Properties predicted by machine learning for materials that may not exist (not simulated directly):

InMo3O6 (P-62m) by ML-DFT-r2SCAN → unscreened plasma frequency 2.5 eV
Rh₆GaAl₅ intermetallic (#65) by ML-DFT-r2SCAN → unscreened plasma frequency 4.7 eV
TaMn5Sb2Pt24 (Cmmm) by ML-DFT-r2SCAN → unscreened plasma frequency 3.0 eV
CaLa₅Ag₆ intermetallic (#65) by ML-DFT-r2SCAN → unscreened plasma frequency 3.9 eV
Ca₄MnAl₃Ni₂ intermetallic (#12) by ML-r²SCAN, from the Fermi surface → mean plasma frequency 2.6 eV
calcium platinum hydride CaPtH₅ (#123) by ML-DFT-r2SCAN → unscreened plasma frequency 5.1 eV
MgZrPdCu intermetallic (#216) by ML-DFT-r2SCAN → unscreened plasma frequency 4.9 eV
Ti₄Mn₆Al₈Pd₃ intermetallic (#166) by ML-DFT-r2SCAN → unscreened plasma frequency 2.1 eV
La18B35Pd3Ru21 (C2) by ML-DFT-r2SCAN → unscreened plasma frequency 1.3 eV
NiPd₄Mg₄ intermetallic (#139) by ML-DFT-r2SCAN → unscreened plasma frequency 5.6 eV
Mg₈Mn₆Fe₂SiF₂ (#12) by ML-DFT-r2SCAN → unscreened plasma frequency 2.0 eV
As₅Si₃O (#140) by ML-DFT-r2SCAN → unscreened plasma frequency 2.7 eV